Rough figures, taken from calculations and perturbed at random.

Within approximate DFT-r2SCAN, the E<sub>bind</sub> of the vacancy-impurity complex (attractive if > 0) for vacancy-mediated vanadium diffusion on the Ir sublattice in Ir comes to -0.2 eV.
The approximate DFT-r2SCAN prediction for the E<sub>bind</sub> of the vacancy-impurity complex (attractive if > 0) of diffusion of the Zn<sub>Cu</sub>-V<sub>Cu</sub> complex in Cu is 0.05 eV.
The approximate DFT-r2SCAN value of the E<sub>bind</sub> of the vacancy-impurity complex (attractive if > 0) for diffusion of the Mg<sub>Al</sub>-V<sub>Al</sub> complex in Al is 0.04 eV.
For Al migration by the vacancy mechanism in Ru (P63/mmc, hcp, on Ru's site, paired with a vacancy of Ru), approximate DFT-r2SCAN gives the E<sub>bind</sub> of the vacancy-impurity complex (attractive if > 0) as 0.20 eV.
Evaluating the E<sub>bind</sub> of the vacancy-impurity complex (attractive if > 0) for Zn migration by the vacancy mechanism in Rh (Fm-3m, fcc, on Rh's site, paired with a vacancy of Rh) with approximate DFT-r2SCAN gives -0.06 eV.
With the approximate DFT-r2SCAN functional, the E<sub>bind</sub> of the vacancy-impurity complex (attractive if > 0) for diffusion of the Mn<sub>Ir</sub>-V<sub>Ir</sub> complex in Ir works out to about -0.20 eV.
For diffusion of the Sn<sub>Pt</sub>-V<sub>Pt</sub> complex in Pt, approximate DFT-r2SCAN gives the E<sub>bind</sub> of the vacancy-impurity complex (attractive if > 0) as about 0.17 eV.
Approximate DFT-r2SCAN | diffusion of the Cu<sub>Rh</sub>-V<sub>Rh</sub> complex in Rh | E<sub>bind</sub> of the vacancy-impurity complex (attractive if > 0) | 0.01 eV
The approximate DFT-r2SCAN E<sub>bind</sub> of the vacancy-impurity complex (attractive if > 0) for diffusion of the Si<sub>Ti</sub>-V<sub>Ti</sub> complex in Ti (P6<sub>3</sub>/mmc, No. 194, hcp) is about 0.06 eV.
